Estimates for ideal, clean interfaces

We ran surrogate r²SCAN+rVV10 on cubic SrF2(110) on a cubic Lu2Ti2O7(110) substrate and found that its work per unit area to separate the interface into two free surfaces is 0.83 J m-2.
We ran surrogate r²SCAN+rVV10 on rhombohedral perovskite LaCuO3(11-20) on an orthorhombic perovskite YScO3(100) substrate (remark: this method failed a lab check: work of separation) and found that its work per unit area to separate the interface into two free surfaces is 2.66 J m-2.
We ran surrogate r²SCAN+rVV10 on the interface between Be(0001) and In2O3(110) (bixbyite type) (remark: this method failed a lab check: a work of adhesion's change between two substrates) and found that its reversible work per unit area to separate the interface into two free surfaces is 2.56 J m-2.
When FeB-type TiB(101) on a monoclinic AlNbO4(001) substrate is calculated with surrogate r²SCAN+rVV10 (remark: this method failed a lab check: work of separation), the work per unit area to separate the interface into two free surfaces is 2.05 J m-2.
We ran surrogate r²SCAN+rVV10 on monoclinic PbTi3O7(100) on a hexagonal CrSi2(10-10) substrate and found that its work per unit area to separate the interface into two free surfaces is 1.63 J m-2.
When hexagonal LiPd(10-11) on a tetragonal TaO2(100) substrate is calculated with surrogate r²SCAN+rVV10, the work per unit area to separate the interface into two free surfaces is 2.02 J m-2.
When the interface between Co(0001) and rhombohedral trifluoride-type AlF3(10−10) is calculated with surrogate r²SCAN+rVV10 (remark: this method failed a lab check: a work of adhesion's change between two substrates), the reversible work per unit area to separate the interface into two free surfaces is 0.72 J m-2.
When Fddd TiSi2(001) on F-43m BAs(110) is calculated with surrogate r²SCAN+rVV10 (remark: this method failed a lab check: work of separation), the work per unit area to separate the interface into two free surfaces is 2.08 J m-2.
We ran surrogate r²SCAN+rVV10 on B2 HoHg(110) on a tetragonal MoO2(100) substrate and found that its work per unit area to separate the interface into two free surfaces is 2.49 J m-2.
We ran surrogate r²SCAN+rVV10 on cubic TiN(100) on a cubic ScPt3(100) substrate and found that its work per unit area to separate the interface into two free surfaces is 2.46 J m-2.
When hexagonal Zn(10-10) on a tetragonal Hf2Si(001) substrate is calculated with surrogate r²SCAN+rVV10, the work per unit area to separate the interface into two free surfaces is 3.45 J m-2.
We ran surrogate r²SCAN+rVV10 on cubic TmAu(111) on a rhombohedral CaCN2(11-20) substrate (remark: this method failed a lab check: work of separation) and found that its work per unit area to separate the interface into two free surfaces is 1.13 J m-2.
We ran surrogate r²SCAN+rVV10 on tetragonal NbP(001) on a tetragonal Pd4S(100) substrate and found that its work per unit area to separate the interface into two free surfaces is 4.26 J m-2.
When hexagonal close-packed Os(0001) on an anti-ThCr2Si2-type La2BiO2(103) substrate is calculated with surrogate r²SCAN+rVV10, the work per unit area to separate the interface into two free surfaces is 2.08 J m-2.
We ran surrogate r²SCAN+rVV10 on the interface between Y(0001) and Mg-terminated cubic perovskite-type KMgF3(001) (remark: this method failed a lab check: a work of adhesion's change between two substrates) and found that its reversible work per unit area to separate the interface into two free surfaces is 0.64 J m-2.
We ran surrogate r²SCAN+rVV10 on 3C-Ag(100) on an orthorhombic LaOS(201) substrate (remark: this method failed a lab check: work of separation) and found that its work per unit area to separate the interface into two free surfaces is 0.79 J m-2.
When orthorhombic HfSi(110) on a cubic GaP(110) substrate is calculated with surrogate r²SCAN+rVV10 (remark: this method failed a lab check: work of separation), the work per unit area to separate the interface into two free surfaces is 1.7 J m-2.
When orthorhombic Pd2B(010) on a L12 TmIn3(110) substrate is calculated with surrogate r²SCAN+rVV10, the work per unit area to separate the interface into two free surfaces is 2.98 J m-2.
When tetragonal TaO2(100) on a tetragonal Sr4As2O(101) substrate is calculated with surrogate r²SCAN+rVV10 (remark: this method failed a lab check: work of separation), the work per unit area to separate the interface into two free surfaces is 1.04 J m-2.
We ran surrogate r²SCAN+rVV10 on tetragonal NbP(103) on an orthorhombic Cr3C2(001) substrate and found that its work per unit area to separate the interface into two free surfaces is 3.75 J m-2.
We ran surrogate r²SCAN+rVV10 on hexagonal close-packed Lu(10-10) on a tetragonal TiAl3(112) substrate and found that its work per unit area to separate the interface into two free surfaces is 2.77 J m-2.
When trigonal Ti6O(10-10) on a pyrite-type PdSb2(111) substrate is calculated with surrogate r²SCAN+rVV10, the work per unit area to separate the interface into two free surfaces is 3.89 J m-2.
When CsCl-type TiRe(111) on a monoclinic BiO2(111) substrate is calculated with surrogate r²SCAN+rVV10 (remark: this method failed a lab check: work of separation), the work per unit area to separate the interface into two free surfaces is 6.83 J m-2.
When R-3m Pt2Te3(0001) on Cmcm Zr3AlN(010) is calculated with surrogate r²SCAN+rVV10, the work per unit area to separate the interface into two free surfaces is 2.38 J m-2.
When cubic RbBr(100) on an orthorhombic Ag2BaSnS4(001) substrate is calculated with surrogate r²SCAN+rVV10, the work per unit area to separate the interface into two free surfaces is 0.27 J m-2.
We ran surrogate r²SCAN+rVV10 on tetragonal Ni3P(101) on an orthorhombic Ag2SiO3(010) substrate (remark: this method failed a lab check: work of separation) and found that its work per unit area to separate the interface into two free surfaces is 2.09 J m-2.
We ran surrogate r²SCAN+rVV10 on body-centered cubic Na(110) on a cubic Mo3Si(111) substrate and found that its work per unit area to separate the interface into two free surfaces is 1.45 J m-2.
We ran surrogate r²SCAN+rVV10 on the interface between Al(111) and rock salt-type KCl(001) (remark: this method failed a lab check: a work of adhesion's change between two substrates) and found that its reversible work per unit area to separate the interface into two free surfaces is 0.28 J m-2.
We ran surrogate r²SCAN+rVV10 on orthorhombic HfSi2(010) on a hexagonal LiO(11-20) substrate (remark: this method failed a lab check: work of separation) and found that its work per unit area to separate the interface into two free surfaces is 5.54 J m-2.
We ran surrogate r²SCAN+rVV10 on CdI2-type PdTe2(0001) on a B2 HoHg(110) substrate and found that its work per unit area to separate the interface into two free surfaces is 1.92 J m-2.
We ran surrogate r²SCAN+rVV10 on rhombohedral PdCoO2(01-12) on a Cu3Au-type NbIr3(110) substrate and found that its work per unit area to separate the interface into two free surfaces is 3.23 J m-2.
We ran surrogate r²SCAN+rVV10 on tetragonal MgH2(101) on a rhombohedral KNdTe2(0001) substrate and found that its work per unit area to separate the interface into two free surfaces is 0.23 J m-2.